Zn2Cu4Si3Se4S6 [Fmm2], at 300 K
functional: ML-DFT (r2SCAN)
lattice contribution to thermal conductivity in the isotopically pure limit: 4.8 W/m-K